According to ML-r²SCAN, Ta3Co5Si4B4 (space group P4mm) has an E_coh with spin-orbit coupling of 6.06 eV per atom.
At the ML-r²SCAN level, Al5CaIr4 intermetallic (space group P4/mmm) shows an E_coh with spin-orbit coupling of 5.42 eV per atom.
At the ML-r²SCAN level, VCr2PtAl (space group P4/mmm) shows an E_coh with spin-orbit coupling of 4.46 eV per atom.
At the ML-r²SCAN level, CsSbF6 (space group R-3m) shows an E_coh with spin-orbit coupling of 3.87 eV per atom.
According to ML-r²SCAN, La6AuGa intermetallic (space group I4/mmm) has an E_coh with spin-orbit coupling of 4.06 eV per atom.
According to ML-r²SCAN, the zirconium tantalum titanium boride Zr2TaTiB2 (space group P-6m2) has an E_coh with spin-orbit coupling of 6.47 eV per atom.
At the ML-r²SCAN level, TiMnZnGa intermetallic (space group I4/mmm) shows an E_coh with spin-orbit coupling of 3.35 eV per atom.
According to ML-r²SCAN, Ba6Zr8Al9Zn3Pd4 (space group P-4m2) has an E_coh with spin-orbit coupling of 4.10 eV per atom.
According to ML-r²SCAN, BaMg2Ag4Al intermetallic (space group R-3m) has an E_coh with spin-orbit coupling of 2.77 eV per atom.
According to ML-r²SCAN, Ta2Al4Ir3Rh3 (space group Cmmm) has an E_coh with spin-orbit coupling of 6.24 eV per atom.
At the ML-r²SCAN level, BaPt4V4 intermetallic (space group I4/m) shows an E_coh with spin-orbit coupling of 5.17 eV per atom.
At the ML-r²SCAN level, Y3CoRu2In3 intermetallic (space group P-62m) shows an E_coh with spin-orbit coupling of 4.39 eV per atom.
According to ML-r²SCAN+rVV10, the cesium sodium nickel antimonide Cs6Na3NiSb4 (space group Pnn2) has an E_coh with spin-orbit coupling of 2.22 eV per atom.
At the ML-r²SCAN+rVV10 level, ErMn3Tl6Cu3Cl18 (space group P-1) shows an E_coh with spin-orbit coupling of 3.33 eV per atom.
According to ML-r²SCAN, Sr12In4Sb12Rh3Au9 (space group Pmmm) has an E_coh with spin-orbit coupling of 3.60 eV per atom.
At the ML-r²SCAN level, Nb4RhIr (space group Cmmm) shows an E_coh with spin-orbit coupling of 6.60 eV per atom.